Predictions of a model fitted to DFT (not first-principles results).

When melt-quenched amorphous silicon magnesium strontium oxide (Mg/(Si+Mg+Sr) = 0.26, Sr/(Si+Mg+Sr) = 0.23) is calculated with ML-HSE06 (remark: a learned potential made the glass), the predicted band gap (tail states included) is 5.40 eV.
When melt-quenched amorphous Se-Si (11 at.% Si, balance Se) is calculated with ML-HSE06 (remark: a learned potential made the glass), the predicted E_g excluding tail states is 2.37 eV.
When amorphous Sb37Ge23Se40 is calculated with ML-r²SCAN+D3 (remark: a learned potential made the glass), the predicted E_g excluding tail states is 1.14 eV.
We ran ML-r²SCAN+D3 on melt-quenched amorphous As-S (46 at.% S, balance As) (remark: a learned potential made the glass) and found that its predicted E_g excluding tail states is 1.84 eV.
When amorphous As57S43 is calculated with ML-r²SCAN+D3 (remark: a learned potential made the glass), the predicted E_g excluding tail states is 1.78 eV.
When melt-quenched amorphous SiScTiON (26 at.% Si, 6 at.% Sc, 3.2 at.% Ti, 60.4 at.% O and 4.5 at.% N) is calculated with ML-HSE06 (remark: a learned potential made the glass), the predicted band gap (tail states included) is 4.17 eV.
When melt-quenched amorphous silicon strontium oxide (Si0.94Sr0.06O1.94) is calculated with ML-r2SCAN (remark: a learned potential made the glass), the predicted band gap (tail states included) is 4.66 eV.
When melt-quenched amorphous silicon lanthanum strontium oxide (La/(Si+La+Sr) = 0.36, Sr/(Si+La+Sr) = 0.26) is calculated with ML-r2SCAN (remark: a learned potential made the glass), the predicted band gap (tail states included) is 4.27 eV.
We ran ML-r2SCAN on melt-quenched amorphous SiSrScON (19.1 at.% Si, 15 at.% Sr, 7.5 at.% Sc, 46.1 at.% O and 12.3 at.% N) (remark: a learned potential made the glass) and found that its predicted band gap (tail states included) is 3.29 eV.
We ran ML-HSE06 on amorphous Ge20Si16Te32Se32 (remark: a learned potential made the glass) and found that its predicted E_g excluding tail states is 1.77 eV.
We ran ML-HSE06 on melt-quenched amorphous Se-S-As-Ge (37 at.% S, 15 at.% As and 11 at.% Ge, balance Se) (remark: a learned potential made the glass) and found that its predicted E_g excluding tail states is 2.61 eV.
We ran ML-HSE06 on melt-quenched amorphous Se-Te-Ge (32 at.% Te and 20 at.% Ge, balance Se) (remark: a learned potential made the glass) and found that its predicted E_g excluding tail states is 1.81 eV.
We ran ML-r2SCAN on melt-quenched amorphous magnesium germanium aluminum oxide (Ge/(Mg+Ge+Al) = 0.41, Al/(Mg+Ge+Al) = 0.06) (remark: a learned potential made the glass) and found that its predicted band gap (tail states included) is 3.56 eV.
When melt-quenched amorphous Te-Se-As (45 at.% Se and 9 at.% As, balance Te) is calculated with ML-r²SCAN+D3 (remark: a learned potential made the glass), the predicted E_g excluding tail states is 1.09 eV.
When melt-quenched amorphous Te-As-Ga (40 at.% As and 4 at.% Ga, balance Te) is calculated with ML-r²SCAN+D3 (remark: a learned potential made the glass), the predicted E_g excluding tail states is 1.00 eV.
We ran ML-HSE06 on melt-quenched amorphous S-Ge-Ga-Se (25 at.% Ge, 13 at.% Ga and 9 at.% Se, balance S) (remark: a learned potential made the glass) and found that its predicted E_g excluding tail states is 2.69 eV.
We ran ML-HSE06 on amorphous Si23Ge2Se75 (remark: a learned potential made the glass) and found that its predicted E_g excluding tail states is 2.69 eV.
We ran ML-r2SCAN on amorphous S50Sc34Ta16 oxide (remark: a learned potential made the glass) and found that its predicted band gap (tail states included) is 3.85 eV.
When melt-quenched amorphous YTaSiON (16 at.% Y, 11.5 at.% Ta, 9.6 at.% Si, 44.6 at.% O and 18.2 at.% N) is calculated with ML-r2SCAN (remark: a learned potential made the glass), the predicted band gap (tail states included) is 3.02 eV.
We ran ML-r²SCAN+D3 on melt-quenched amorphous Se-Ga-Ge (29 at.% Ga and 23 at.% Ge, balance Se) (remark: a learned potential made the glass) and found that its predicted E_g excluding tail states is 1.70 eV.
When melt-quenched amorphous Se-S-Ga-Ta (16 at.% S, 15 at.% Ga and 5 at.% Ta, balance Se) is calculated with ML-r²SCAN+D3 (remark: a learned potential made the glass), the predicted E_g excluding tail states is 1.33 eV.
When melt-quenched amorphous Te-S-Sb-Ge-Si (29 at.% S, 11 at.% Sb, 7 at.% Ge and 5 at.% Si, balance Te) is calculated with ML-r²SCAN+D3 (remark: a learned potential made the glass), the predicted E_g excluding tail states is 1.21 eV.
We ran ML-HSE06 on melt-quenched amorphous gallium strontium oxide (Ga0.9Sr0.1O1.45) (remark: a learned potential made the glass) and found that its predicted band gap (tail states included) is 4.14 eV.
We ran ML-r2SCAN on melt-quenched amorphous silicon lanthanum oxide (La/(Si+La) = 0.42) (remark: a learned potential made the glass) and found that its predicted band gap (tail states included) is 4.57 eV.
We ran ML-HSE06 on amorphous Te18S82 (remark: a learned potential made the glass) and found that its predicted E_g excluding tail states is 2.29 eV.
We ran ML-HSE06 on melt-quenched amorphous S-Si-As (24 at.% Si and 21 at.% As, balance S) (remark: a learned potential made the glass) and found that its predicted E_g excluding tail states is 3.08 eV.
When melt-quenched amorphous Se-S-Sb (25 at.% S and 17 at.% Sb, balance Se) is calculated with ML-r²SCAN+D3 (remark: a learned potential made the glass), the predicted E_g excluding tail states is 1.27 eV.
We ran ML-r2SCAN on amorphous As98La2 oxide (remark: a learned potential made the glass) and found that its predicted band gap (tail states included) is 3.18 eV.
When melt-quenched amorphous silicon scandium titanium oxide (Sc/(Si+Sc+Ti) = 0.29, Ti/(Si+Sc+Ti) = 0.12) is calculated with ML-HSE06 (remark: a learned potential made the glass), the predicted band gap (tail states included) is 4.75 eV.
When melt-quenched amorphous Se-Ge-S-Si (21 at.% Ge, 15 at.% S and 9 at.% Si, balance Se) is calculated with ML-HSE06 (remark: a learned potential made the glass), the predicted E_g excluding tail states is 2.52 eV.
We ran ML-HSE06 on amorphous Sb90Sr10 oxynitride with 10% N (remark: a learned potential made the glass) and found that its predicted band gap (tail states included) is 3.01 eV.
When melt-quenched amorphous magnesium aluminum silicon oxide (Al/(Mg+Al+Si) = 0.43, Si/(Mg+Al+Si) = 0.1) is calculated with ML-HSE06 (remark: a learned potential made the glass), the predicted band gap (tail states included) is 4.86 eV.